Surrogate-model predictions

Q: What does ML-estimated r2SCAN+rVV10 give for P63/mmc Cr2AlC(10-10) on Pm-3m YPd3(110)?
A: The work of separation W_sep is 2.63 J m⁻².

Q: What does ML-estimated r2SCAN+rVV10 give for P6/mmm TiB2(10-12) on Fm-3m PbSe(111) (remark: this method failed a lab check: work of separation)?
A: The work of separation W_sep is 2.18 J m⁻².

Q: What does ML-estimated r2SCAN+rVV10 give for K(110) on TiO2(110) (brookite structure) (remark: this method failed a lab check: a work of adhesion's change between two substrates)?
A: The work of separation W_sep is 1.26 J m⁻².

Q: What does ML-estimated r2SCAN+rVV10 give for HfB2(11-20) on top of YZn(100)?
A: The work of separation W_sep is 3.66 J m⁻².

Q: What does ML-estimated r2SCAN+rVV10 give for ScNi2(100) on top of rhombohedral Al2O3(11-23) (remark: this method failed a lab check: work of separation)?
A: The work of separation W_sep is 2.7 J m⁻².

Task: estimate the ML-estimated r2SCAN+rVV10 result for Au(001) on Sn-ended SrSnO3(010) (orthorhombic perovskite structure) (remark: this method failed a lab check: a work of adhesion's change between two substrates).
Answer: work of separation W_sep 1.16 J m⁻²

Task: estimate the ML-estimated r2SCAN+rVV10 result for CaWO4(112) on top of cubic ZnS(111)A.
Answer: work of separation W_sep 0.7 J m⁻²

Task: estimate the ML-estimated r2SCAN+rVV10 result for Ag2BaSnSe4(010) on top of InSe(0001) (P-6m2).
Answer: work of separation W_sep 0.22 J m⁻²

Task: estimate the ML-estimated r2SCAN+rVV10 result for CaO(100) on top of KZnF3(110).
Answer: work of separation W_sep 0.84 J m⁻²

Task: estimate the ML-estimated r2SCAN+rVV10 result for Ir2P(111) on top of NaYS2(0001) (remark: this method failed a lab check: work of separation).
Answer: work of separation W_sep 0.87 J m⁻²

Q: What does ML-estimated r2SCAN+rVV10 give for P6/mmm AlB2(10-12) on I4/mmm TiAl3(001)?
A: The work of separation W_sep is 3.47 J m⁻².

Q: What does ML-estimated r2SCAN+rVV10 give for Ni3N(0001) on top of MnIr(110)?
A: The work of separation W_sep is 4.57 J m⁻².

Task: estimate the ML-estimated r2SCAN+rVV10 result for Pm-3n W(100) on Fd-3m LaRu2(100).
Answer: work of separation W_sep 4.6 J m⁻²

Q: What does ML-estimated r2SCAN+rVV10 give for Si(100) on top of CaS(100)?
A: The work of separation W_sep is 1.1 J m⁻².

Task: estimate the ML-estimated r2SCAN+rVV10 result for ZnSnP2(100) on top of GaP(110).
Answer: work of separation W_sep 0.91 J m⁻²

Task: estimate the ML-estimated r2SCAN+rVV10 result for CaPdF6(11-20) on top of Ba3V2O8(0001).
Answer: work of separation W_sep 0.5 J m⁻²

Q: What does ML-estimated r2SCAN+rVV10 give for I41md NbAs(103) on Pm-3m YbHg(100)?
A: The work of separation W_sep is 2.32 J m⁻².

Task: estimate the ML-estimated r2SCAN+rVV10 result for Ta2C(0001) on top of YPt2(110).
Answer: work of separation W_sep 4.45 J m⁻²

Task: estimate the ML-estimated r2SCAN+rVV10 result for TiSe(10-10) on top of Cu2CdSiSe4(110) (remark: this method failed a lab check: work of separation).
Answer: work of separation W_sep 0.31 J m⁻²

Q: What does ML-estimated r2SCAN+rVV10 give for PrPt2(111) on top of ThN(111)?
A: The work of separation W_sep is 3.12 J m⁻².

Task: estimate the ML-estimated r2SCAN+rVV10 result for P-3m1 TiSe2(0001) on R-3m PtCoO2(01-12).
Answer: work of separation W_sep 0.89 J m⁻²

Q: What does ML-estimated r2SCAN+rVV10 give for Ag(111) on top of AgInTe2(110) (remark: this method failed a lab check: work of separation)?
A: The work of separation W_sep is 0.99 J m⁻².

Task: estimate the ML-estimated r2SCAN+rVV10 result for LaGa2(0001) on top of Ni2In3(01-11).
Answer: work of separation W_sep 2.02 J m⁻²

Q: What does ML-estimated r2SCAN+rVV10 give for TiN(001) on TaC(001) (rock salt structure) (remark: this method has passed no lab check, and failed one on pairs that react)?
A: The work of separation W_sep is 1.3 J m⁻².

Q: What does ML-estimated r2SCAN+rVV10 give for Pbcn Mo2C(010) on Pca21 ZrO2(110) (remark: this method failed a lab check: work of separation)?
A: The work of separation W_sep is 2.57 J m⁻².

Q: What does ML-estimated r2SCAN+rVV10 give for P4/mmm TaRu(101) on P63/mmc Re(10-10)?
A: The work of separation W_sep is 5.29 J m⁻².

Q: What does ML-estimated r2SCAN+rVV10 give for PdCoO2(0001) on top of cubic La(100)?
A: The work of separation W_sep is 5.39 J m⁻².

Q: What does ML-estimated r2SCAN+rVV10 give for CoSi2(111) on top of W2C(111)?
A: The work of separation W_sep is 4.12 J m⁻².

Task: estimate the ML-estimated r2SCAN+rVV10 result for tetragonal BaTiO3(210) on top of NbRuSb(110).
Answer: work of separation W_sep 1.75 J m⁻²

Task: estimate the ML-estimated r2SCAN+rVV10 result for PdCoO2(0001) on top of LaNbO4(110) (remark: this method failed a lab check: work of separation).
Answer: work of separation W_sep 1.53 J m⁻²

Task: estimate the ML-estimated r2SCAN+rVV10 result for Al(100) on top of Be(10-11).
Answer: work of separation W_sep 2.37 J m⁻²

Task: estimate the ML-estimated r2SCAN+rVV10 result for SrAg5(0001) on top of DyH2(111).
Answer: work of separation W_sep 1.55 J m⁻²